Estimates, from a fitted model

For each compound: ML-estimated band gap energy [electron volts]; ML-estimated volume per atom V₀ [Å³ per atom]; ML-estimated Debye temperature [kelvins]
Sn0.03Cd0.97I2: 3.34 36 125
Ho0.08Gd0.92CrO3: 3.23 11.2 521
NaIn0.83Fe0.17O2: 2.80 12.1 442
DyAsO3: 3.84 13.8 347
Mg0.08Be0.92Ga2Se4: 2.97 22 285
LuNaSe2: 3.21 25 240
Fe4Sb2O9: 1.88 11.3 467
As2Os0.98Fe0.02: 0.83 16.6 417
SAg3Br0.7Cl0.3 (Pm-3m, cubic): 1.15 22 143
AgAlMg2Se4: 2.87 25 232
AgCr5Se8: 0.74 21 234
Ca4P2Te0.5S0.5: 1.90 25 358
CsBiTe2: 0.54 40 145
RbAgSiSe3: 2.31 28 161
K3MoO4F: 4.66 18.2 266
BaPd0.4Co0.6I4O12: 2.02 16.0 222
CdCePO: 1.21 19.6 298
Ti4GaSe8: 0.21 21 275
La2GeS0.25Se4.75: 1.64 26 233
Ca0.93Y0.07GeO3: 5.08 12.1 562
ZnS0.58O0.42: 2.96 16.3 357
Ho0.99Nd0.01OF (R-3m, rhombohedral): 6.97 13.0 407
Na2Co4B4O11: 3.42 10.1 513
GeSb: 0.63 26 218